Machine-learning estimates, not calculations

Compound  Theory  Remark  Work of separation [J/m²]
P63/mmc V2AlC(0001) on Fd-3m HfMo2(111)  ML-r2SCAN+rVV10  -  5.36
CuZn(110) on ZnGa2O4(001) (spinel structure)  ML-r2SCAN+rVV10  this method failed a lab check: a work of adhesion's change between two substrates  1.06
CuInSe2(110)/NaBr(100)  ML-r2SCAN+rVV10  -  0.21
TmIn3(100)/Zn(0001)  ML-r2SCAN+rVV10  -  1.62
Cr3C(001)/In(001)  ML-r2SCAN+rVV10  -  2.99
R-3m HgIn(10-14) on Pnma Pt2Ge3(100)  ML-r2SCAN+rVV10  -  2.15
P41212 TeO2(110) on I41/a CaZnF4(112)  ML-r2SCAN+rVV10  -  0.66
ThRh3(110)/LaP(100)  ML-r2SCAN+rVV10  this method failed a lab check: work of separation  3.08
Sc2C(01-11)/NaF(100)  ML-r2SCAN+rVV10  this method failed a lab check: work of separation  0.97
Ba(110) in contact with fluorite-structured CaF2(111)  ML-r2SCAN+rVV10  this method failed a lab check: a work of adhesion's change between two substrates  0.41
P63/mmc NiSb(10-11) on P63/mmc Sm(0001)  ML-r2SCAN+rVV10  -  3.04
Be(0001) in contact with rhenium diboride-structured ReB2(10−10)  ML-r2SCAN+rVV10  this method has passed no lab check, and failed one on pairs that react  4.41
BaNb4O6(001)/NdGa2(10-12)  ML-r2SCAN+rVV10  -  2.08
ZrGeO4(112)/Hf2N2S(0001)  ML-r2SCAN+rVV10  -  2.67
Na2PtO2(010)/RbHgF3(110)  ML-r2SCAN+rVV10  -  1.26
F-43m GaP(100) on R-3 YI3(0001)  ML-r2SCAN+rVV10  -  0.24
V3B4(001)/LaB6(111)  ML-r2SCAN+rVV10  -  2.99
LiTl(100)/PdSi(101)  ML-r2SCAN+rVV10  -  2.03
ThNi2(10-11)/VB(001)  ML-r2SCAN+rVV10  -  4.2
Ca(111)/SrZrN2(10-14)  ML-r2SCAN+rVV10  this method failed a lab check: work of separation  0.78
Ta2AlC(0001)/FePt(001)  ML-r2SCAN+rVV10  -  6.03
I41md NbAs(001) on Pm-3m BaMoO3(100)  ML-r2SCAN+rVV10  -  2.89
HoTl(110)/bcc W(111)  ML-r2SCAN+rVV10  -  3.46
ZrGe2(021)/ZnV2O6(001)  ML-r2SCAN+rVV10  this method failed a lab check: work of separation  0.67